Estimated by a model fitted to DFT

surrogate hybrid DFT (HSE06) gives interstitial Br (Br_{i}) diffusion in zinc-blende CdTe (1- charge state) a migration barrier of 0.82 eV.
surrogate hybrid DFT (HSE06) predicts that the (P_{C}–V_{Si}) defect complex in 4H-SiC [P6_3mc] has a binding energy (positive if they attract) (P_C(+1) + v_Si(-4) → P_C–v_Si(-3)) of 3.77 eV.
ML-estimated hybrid DFT (HSE06) gives interstitial Mn (Mn_{i}) diffusion in zircon-type HfSiO4 (1+ charge state) a migration barrier of 0.53 eV.
ML-estimated hybrid DFT (HSE06) predicts that the (Ca_{Hf}–Ca_{Hf}) defect complex in baddeleyite-type HfO2 (remark: shallow levels aren't counted) has a transition level below conduction band (-1/-2) of 4.59 eV.